Estimates, from a fitted model

Each compound, then its ML-estimated bulk modulus B [gigapascals]
MgPd2Sb2: 88
LaO: 129
CuGa2O4: 181
ZrTiPd: 133
Rb2Mg3Se4: 26.5
HfC0.9573Si0.0097: 243
Ag4Ge4Cl4O3: 25.3
Cd0.99Au0.01: 46.4
Sr2CaTl2(CuO4)2: 120
VSb: 84
CaWH4O6: 45.0
Li2BaMn(PO4)2: 71
Pb0.98Zn0.02Zr0.14Ti0.56Pd0.3O3: 91
LiSrF3: 79
SrNiN: 94
PdGa2: 112
Zn5P3H: 58
ordered BiSe1.5S4.5: 20.0
InC2: 86
Eu0.87Ba0.13Te (#225): 37.9
Cs6ScSb2As: 15.7
TiZrPbC: 139
ZnPd3S4: 106
GdH12: 15.4